{"compound": "LaNb3Ge3P9W14", "space_group": "Fm-3m", "method": "ML-r2SCAN", "spin-orbit-corrected cohesive energy E_coh [eV/atom]": 6.1}
{"compound": "ZrSe4", "space_group": "I4_1/a", "method": "ML-r2SCAN", "E-modulus [GPa]": 55}
{"compound": "Sn4NO2Se", "space_group": "P2/m", "method": "ML-r2SCAN+rVV10", "Poisson coefficient": 0.29}
{"compound": "BaVS3", "space_group": "Cc", "system": "at 300 K", "method": "ML-r2SCAN", "four-phonon percentage of the total scattering rate of heat-carrying phonons": 12}
{"compound": "Na2Si2O5", "space_group": "P-62m", "system": "at 300 K", "method": "ML-r2SCAN+rVV10", "median heat-carrier speed [km/s]": 3.4}
{"compound": "Sc2MgPdBi", "space_group": "P4/mmm", "method": "ML-r2SCAN", "Re εr at 633 nm wavelength": 3}
{"compound": "KHf2Si2", "space_group": "P2_1/m", "method": "ML-r2SCAN", "interband contribution to ε2 at 0.75 eV": 17}
{"compound": "Co2MgCdBi3S", "space_group": "Cm", "method": "ML-r2SCAN+rVV10", "magnetization M [μB per atom]": 0.00}
{"compound": "NaMg2GaTe4", "space_group": "I-42m", "system": "neutral Na monovacancy (VNa)", "method": "ML-r2SCAN+rVV10", "change in net spin moment caused by a single vacancy [Bohr magnetons]": 0.26}
{"compound": "Fe3RuOs4", "space_group": "P-6m2", "method": "ML-r2SCAN", "spectral reflectance R(λ) at 650 nm [%]": 67}
{"compound": "Ag5Cr7O16", "space_group": "C222_1", "method": "ML-r2SCAN+U", "ferromagnetic stabilization energy relative to the lowest competing magnetic order [meV per magnetic atom]": 4}
{"compound": "iron dioxide (FeO2)", "space_group": "Pbcn", "method": "ML-r2SCAN", "volume dependence of the magnetic moment, ∂ln m/∂ln V": 0.3}